Estimates, from a fitted model

# ML-estimated formation enthalpy [eV/atom]
V0.32Cr0.68O2 | -2.27
Al11Mg4 | -0.04
RbCeCrTe3S | -1.20
Al5V2 [P4/mbm] | -0.25
AlTl3SeO3F6 | -2.06
LaAl0.56Ni4.44 | -0.34
LaBrS | -2.46
CoIr4 | 0.02